Surrogate-model predictions

Calculations on Cr on the C sublattice adjacent to substitutional Si on the C site in cubic diamond (C) with ML-predicted HSE06 (remark: shallow levels aren't counted) yield a +1/0 level, VBM-referenced of 2.49 eV.

Calculations on one Si atom in place of a host O atom in the first coordination shell of the F_O substitutional defect in rutile SnO2 with ML-predicted HSE06 (remark: shallow levels aren't counted) yield a ε(+7/+5) above the valence band maximum of 0.84 eV.

Calculations on Zn substituting for Ge with Zn substituting for Ge as its nearest neighbour in germanium with ML-predicted HSE06 (remark: shallow levels aren't counted) yield a thermodynamic charge transition level (-3/-4) from the valence band of 0.7 eV.

Calculations on W at an Al site beside Fe in place of one Al atom in α-Al2O3 with surrogate HSE06 (remark: shallow levels aren't counted) yield a position of the 0/-1 level above the VBM of 5.62 eV.

Calculations on the Ca_Hf-Ca_Hf pair in m-HfO2 with estimated HSE06 (remark: shallow levels aren't counted) yield a transition level above valence band (+1/0) of 0.34 eV.

With estimated HSE06, we obtain for molybdenum in place of one aluminum atom next to a missing aluminum atom in rhombohedral perovskite LaAlO3 (remark: shallow levels aren't counted) a location of ε(+3/0) above the valence band edge of 0.65 eV.

With surrogate HSE06, we obtain for the C_In-Zr_In complex in bixbyite In2O3 (remark: shallow levels aren't counted) a +3/+2 thermodynamic level (from VBM) of 0.14 eV.

Calculations on B on Ca's site next to Ga on Ca's site in CaF2 in Fm-3m with ML-HSE06 (remark: shallow levels aren't counted) yield a -2/-3 thermodynamic level (from VBM) of 9.42 eV.

Calculations on Ba on Zr's site next to C on O's site in monoclinic ZrO2 with ML-predicted HSE06 (remark: shallow levels aren't counted) yield a transition level above valence band (+4/+2) of 2.75 eV.

With estimated HSE06, we obtain for the Na_In-Sc_Zn complex in InGaZnO4 in P2/m (an ordered alloy) (remark: shallow levels aren't counted) a +1/0 ionization level above the VBM of 0.33 eV.

With ML-HSE06, we obtain for a complex of a N_O substitution and substitutional N on the O sublattice in hexagonal La2O3 (remark: shallow levels aren't counted) a E(+1/-2) − E_VBM of 2.76 eV.

Calculations on a nearest-neighbor pair of bismuth substituting for carbon and boron in place of one silicon atom in 4H-SiC in P63mc with ML-predicted HSE06 (remark: shallow levels aren't counted) yield a location of ε(+1/0) above the valence band edge of 0.76 eV.

With surrogate HSE06, we obtain for Na occupying one Si site in the first coordination shell of the Ga_N substitutional defect in β-Si3N4 (remark: shallow levels aren't counted) a 0/-1 level, VBM-referenced of 2.55 eV.

Calculations on Ga substituting for Al adjacent to one Li atom in an interstitial position in wurtzite AlN in P63mc with ML-predicted HSE06 (remark: shallow levels aren't counted) yield a transition level above valence band (+1/-1) of 5.27 eV.

With ML-HSE06, we obtain for an Y atom occupying a Mo site paired with a vacancy on the Mo site in 2H-MoS2 in P63/mmc (remark: shallow levels aren't counted) a (0/-1) level measured from the valence band maximum of 0.06 eV.

Calculations on the nearest-neighbour configuration of substitutional Mg on the Si site and the Fe-on-Si substitution in quartz (SiO2) in P3221 with estimated HSE06 (remark: shallow levels aren't counted) yield a thermodynamic 0/-1 level above the valence band of 2.68 eV.

Calculations on the Cl_i-N_i pair in cubic GaAs with ML-HSE06 (remark: shallow levels aren't counted) yield a (0/-2) level measured from the valence band maximum of 1.26 eV.

With ML-predicted HSE06, we obtain for silver at a zinc site paired with zirconium on the zinc site in wurtzite ZnO (remark: shallow levels aren't counted) a transition level above valence band (+2/+1) of 0.33 eV.

Calculations on a complex of C substituting for O and Ti substituting for Si in hafnon, HfSiO4 with ML-predicted HSE06 (remark: shallow levels aren't counted) yield a ε(+6/+4) − E_V of 1.57 eV.

Calculations on the nearest-neighbour configuration of Si at a site normally held by Hf and P substituting for O in HfZrO4 in Pc (an ordered alloy) with ML-predicted HSE06 (remark: shallow levels aren't counted) yield a E(+3/+1) − E_VBM of 2.83 eV.

With ML-HSE06, we obtain for a nearest-neighbor pair of a V_Zr vacancy and Na replacing a Zr atom in zircon-type ZrSiO4 (remark: shallow levels aren't counted) a -1/-3 ionization level above the VBM of 1.95 eV.

With surrogate HSE06, we obtain for the Hf-on-Ti substitution as a nearest neighbour of the Ga_Ti substitutional defect in rutile TiO2 in P42/mnm (remark: shallow levels aren't counted) a position of the +1/0 level above the VBM of 0.29 eV.

Calculations on the S-on-Si substitution next to a single Hf atom replacing Ge in SiGe, ordered as zinc blende (the real alloy is random) with ML-HSE06 (remark: shallow levels aren't counted) yield a ε(+2/+1) − E_V of 0.4 eV.

With ML-HSE06, we obtain for a single Li interstitial directly beside the N interstitial in silicon (remark: shallow levels aren't counted) a +1/0 charge-state transition energy above the VBM of 0.17 eV.

Calculations on a complex of Al on the Ga site and an I atom occupying a N site in wurtzite GaN with ML-estimated HSE06 (remark: shallow levels aren't counted) yield a ε(+2/0) − E_V of 2.87 eV.

With estimated HSE06, we obtain for C in place of one O atom paired with Ge in place of one Ga atom in β-Ga2O3 (remark: shallow levels aren't counted) a transition level for +5/+1 relative to the VBM of 1.95 eV.

Calculations on F on O's site next to Se on O's site in rutile GeO2 with estimated HSE06 (remark: shallow levels aren't counted) yield a transition level above valence band (+2/+1) of 0.6 eV.